Estimates from a network trained on simulations for possibly hypothetical materials (not calculations).

Task: estimate the ML-HSE06+SOC result for the In0.0625Al0.125Ga0.8125As/In0.5625Ga0.4375As heterojunction, strained to InP (110) (remark: this method failed a lab check).
Answer: VBM of In0.0625Al0.125Ga0.8125As relative to In0.5625Ga0.4375As 0.03 eV

Q: What does ML-DFT-PBEsol give for the (011) surface of Hf3Ir2CuMgSb2 (Imm2)?
A: The surface formation energy is 1.69 J/m2.

Task: estimate the ML-r2SCAN+rVV10 result for Na3Tl9Br10Cl2 (I-42d).
Answer: E_f -1.15 eV/atom

Task: estimate the ML-r2SCAN+rVV10 result for Pm-3m BaZrO3(100) on P4/nmm NdOCl(001) (remark: this method failed a lab check).
Answer: ideal work of separation (W_sep) 0.53 J/m2

Q: What does ML-r2SCAN+rVV10 give for the (332) face of Nb2Si (#140)?
A: The work function φ is 4.31 eV.

Q: What does ML-r2SCAN+rVV10 give for CsKTiSe2Te (#12)?
A: The electron effective mass is 3.0 m_0.

Q: What does ML-r2SCAN+rVV10 with HSE06 band edges give for Pt3Sn(111) on SnO(001) (litharge structure)?
A: The n-SBH is -0.18 eV.

Q: What does ML-DFT-HSE06 give for P vacancy in ScAl3P4 (Cm) (remark: further charges may be stable)?
A: The trap level Et − Ev (+/0) is 1.76 eV.

Task: estimate the ML-DFT-PBEsol result for La3Ga2Ni5Ge5 (#129).
Answer: modulus of elasticity in shear 53 GPa

Q: What does ML-DFT-r2SCAN give for a neutral missing O atom (VO) in Lu2Sn2O7 (#92) (O-rich regime)?
A: The formation energy E_f is 4.08 eV.

Q: What does ML-r2SCAN+rVV10 give for ML MoS2 supported on ZrSiSe?
A: The unrelaxed W_sep is 0.29 J/m2.

Q: What does ML-r2SCAN+rVV10 give for In31OsTe16Se32 (#8)?
A: The modulus of elasticity in shear is 11.3 GPa.

Q: What does ML-DFT-r2SCAN give for MgAg2Ge (P4/mmm)?
A: The estimated band gap Eg is 0.00 eV.

Task: estimate the ML-r2SCAN with HSE06 band edges result for a missing O atom (VO) in Zn3C5N8Cl4O13 (#14) (remark: further charges may be stable).
Answer: trap level Et − Ev (+/0) 0.66 eV

Task: estimate the ML-HSE06+SOC result for the Al0.875Ga0.125As0.375Sb0.625/In0.5Al0.5As0.0625P0.9375 heterojunction, strained to InP (110) (remark: this method failed a lab check).
Answer: CBM of In0.5Al0.5As0.0625P0.9375 relative to Al0.875Ga0.125As0.375Sb0.625 -0.21 eV

Q: What does ML-r2SCAN+rVV10 give for a-SnO2–MgO–In2O3–ZnO (50.5 mol% SnO2, 33 mol% MgO, 9.9 mol% In2O3, 6.6 mol% ZnO) (remark: a learned potential made the glass)?
A: The gravimetric density is 5.86 g/cm^3.